formula & method & remark & result \\
\hline
Ca0.5Pb0.5Hf0.25Sn0.75O3/Sr0.5Ca0.5Zr0.75Ti0.25O3 on GdScO3(001) & an ML model of a dielectric-dependent hybrid with spin–orbit coupling & this method failed a lab check & band offset VBM(Ca0.5Pb0.5Hf0.25Sn0.75O3) − VBM(Sr0.5Ca0.5Zr0.75Ti0.25O3) 1.19 eV \\
junction between CaSnO3 and Ba0.5Sr0.5TiO3, strained to YInO3 (001) & an ML model of a dielectric-dependent hybrid with spin–orbit coupling & this method failed a lab check & band offset VBM(CaSnO3) − VBM(Ba0.5Sr0.5TiO3) -1.10 eV \\